Within an ML model of a dielectric-dependent hybrid + spin-orbit coupling, the β-Al₁.₂₅In₀.₅Ga₀.₂₅O₃/β-In₀.₂₅Al₀.₇₅GaO₃ heterojunction, strained to β-AlIn₀.₅Ga₀.₅O₃ (001) (remark: this method failed a lab check) is found to have a VBM of β-Al₁.₂₅In₀.₅Ga₀.₂₅O₃ relative to β-Al₀.₇₅In₀.₂₅GaO₃ of -0.1 eV.

the PbTiO₃/Pb₀.₅Ba₀.₅TiO₃ heterojunction, strained to Ba₀.₅Ca₀.₅TiO₃ (001) was studied in an ML model of a dielectric-dependent hybrid + spin-orbit coupling (remark: this method failed a lab check), where its VBM of PbTiO₃ relative to Ba₀.₅Pb₀.₅TiO₃ equals 0.2 eV.

KNbO3/BiInO3 on SrTiO3(001) was studied in an ML model of a dielectric-dependent hybrid + spin-orbit coupling (remark: this method failed a lab check), where its VBM of KNbO₃ relative to BiInO₃ equals -0.8 eV.

β-Al0.5In0.5GaO3/β-In0.25Ga1.75O3 on β-Ga2O3(001) was studied in an ML model of a dielectric-dependent hybrid + spin-orbit coupling (remark: this method failed a lab check), where its VBM of β-Al₀.₅In₀.₅GaO₃ relative to β-In₀.₂₅Ga₁.₇₅O₃ equals 0.2 eV.

Within an ML model of a dielectric-dependent hybrid + spin-orbit coupling, the AgNbO₃/BaSnO₃ heterojunction, strained to YIn₀.₇₅Lu₀.₂₅O₃ (001) (remark: this method failed a lab check) is found to have a VBM of AgNbO₃ relative to BaSnO₃ of 1.2 eV.

Within an ML model of a dielectric-dependent hybrid + spin-orbit coupling, the Pb₀.₅Ca₀.₅HfO₃/Sr₀.₅Ba₀.₅HfO₃ heterojunction, strained to Ba₀.₅Pb₀.₅Hf₀.₅Ti₀.₅O₃ (001) (remark: this method failed a lab check) is found to have a VBM of Ca₀.₅Pb₀.₅HfO₃ relative to Ba₀.₅Sr₀.₅HfO₃ of 1.5 eV.

the NaNbO₃/KNb₀.₅Ta₀.₅O₃ heterojunction, strained to LaAlO₃ (001) was studied in an ML model of a dielectric-dependent hybrid + spin-orbit coupling (remark: this method failed a lab check), where its VBM of NaNbO₃ relative to KTa₀.₅Nb₀.₅O₃ equals -0.1 eV.

the PbSnO₃/KTaO₃ heterojunction, strained to LaAl₀.₇₅Ga₀.₂₅O₃ (001) was studied in an ML model of a dielectric-dependent hybrid + spin-orbit coupling (remark: this method failed a lab check), where its VBM of PbSnO₃ relative to KTaO₃ equals 0.9 eV.

the BiScO₃/KNbO₃ heterojunction, strained to KNbO₃ (001) was studied in an ML model of a dielectric-dependent hybrid + spin-orbit coupling (remark: this method failed a lab check), where its VBM of BiScO₃ relative to KNbO₃ equals 0.6 eV.

the LaSc₀.₂₅Ga₀.₇₅O₃/SrSnO₃ heterojunction, strained to PbSn₀.₇₅Ti₀.₂₅O₃ (001) was studied in an ML model of a dielectric-dependent hybrid + spin-orbit coupling (remark: this method failed a lab check), where its VBM of LaGa₀.₇₅Sc₀.₂₅O₃ relative to SrSnO₃ equals 0.7 eV.

Within an ML model of a dielectric-dependent hybrid + spin-orbit coupling, the β-AlGaO₃/β-AlGa₀.₅In₀.₅O₃ heterojunction, strained to β-Al₀.₅In₀.₅GaO₃ (010) (remark: this method failed a lab check) is found to have a VBM of β-AlGaO₃ relative to β-AlIn₀.₅Ga₀.₅O₃ of 0.1 eV.

the KTaO₃/LaY₀.₅Al₀.₅O₃ heterojunction, strained to SrTiO₃ (001) was studied in an ML model of a dielectric-dependent hybrid + spin-orbit coupling (remark: this method failed a lab check), where its VBM of KTaO₃ relative to LaAl₀.₅Y₀.₅O₃ equals -0.1 eV.